Calculated results with some random noise added

Compound  Symmetry  System  Functional  Remark  Transition level above valence band (0/-1) [eV]
monoclinic HfO2  P21/c  interstitial N  approximate HSE06  N_i can rearrange into a lower defect  3.31